A fitted model's guesses for known or invented materials:

Compound	Symmetry	Method	Remark	Highest phonon wavenumber at q = 0 (without LO–TO splitting) [cm⁻¹]
GeSiTe<sub>3</sub>	P-31m	ML-r2SCAN+rVV10	without LO-TO splitting	471
AlGa2As3	Cc	ML-r2SCAN+rVV10	without LO-TO splitting	365